# ML estimates for possibly hypothetical materials

Task: estimate the ML-r2SCAN result for amorphous Sb31Te61S8 (remark: a learned potential made the glass).
Answer: total dielectric constant (electronic + ionic) 41.8